Approximate values: calculated results with some random noise added.

According to approximate DFT-r2SCAN, the highest transition state energy for dopant hopping for vacancy-mediated S diffusion on the O sublattice in hafnium dioxide (HfO₂) (No. 29, polar orthorhombic, 2+ charge state) equals about 0.34 eV.
Note on Zn migration by the vacancy mechanism in BN (F-43m, zinc-blende, on B's site, paired with a vacancy of B, charge -4) (remark: The guest and the vacancy have formal charges of one sign, so they may repel, and be kept together only by the definition): highest transition state energy for dopant hopping with approximate DFT-HSE06 is about 1.20 eV.
Based on approximate DFT-r2SCAN, the highest transition state energy for dopant hopping for P migration by the vacancy mechanism in SiC (F-43m, 3C, on Si's site, paired with a vacancy of Si, charge 0, unpaired electrons: 1) is estimated at about 4.75 eV.
Approximate DFT-HSE06 highest transition state energy for dopant hopping for vacancy-mediated Sc diffusion on the Al sublattice in aluminum arsenide (AlAs) (No. 216, zinc-blende, 3- charge state): 0.4 eV.
Next is In migration by the vacancy mechanism in La2O3 (P-3m1, hexagonal, on La's site, paired with a vacancy of La, charge -3), where approximate DFT-HSE06 puts the highest transition state energy for dopant hopping at 1.22 eV.
Approximate DFT-HSE06 puts the highest transition state energy for dopant hopping for vacancy-mediated F diffusion on the O sublattice in stannic oxide (SnO₂) (No. 136, rutile, 1+ charge state) (remark: The lowest form has the vacancy as far from the guest as the definition allows, so they may repel, and be kept together only by the definition; In r2SCAN, at the highest saddle, a mostly filled level lies 0.13 eV above the host's conduction edge, so with that method's gap the defect may not hold this charge there) at about 2.1 eV.
The approximate DFT-r2SCAN number for the highest transition state energy for dopant hopping of vacancy-mediated In diffusion on the Rh sublattice in metallic rhodium (Rh) (No. 225, fcc) is 1.15 eV.
This section concerns vacancy-mediated O diffusion on the C sublattice in silicon carbide (SiC) (No. 186, 4H, 2+ charge state), whose highest transition state energy for dopant hopping in approximate DFT-r2SCAN is 2.37 eV.
For vacancy-mediated Ni diffusion on the Ag sublattice in elemental silver (Ag) (No. 225, fcc), the highest transition state energy for dopant hopping expected from approximate DFT-r2SCAN is about 1.4 eV.
Note that the approximate DFT-r2SCAN highest transition state energy for dopant hopping for vacancy-mediated Pd diffusion on the Nb sublattice in niobium metal (Nb) (No. 229, bcc) is 0.9 eV.
For vacancy-mediated As diffusion on the N sublattice in gallium(III) nitride (GaN) (No. 186, wurtzite, 1+ charge state), the approximate DFT-HSE06 highest transition state energy for dopant hopping is about 3.2 eV.
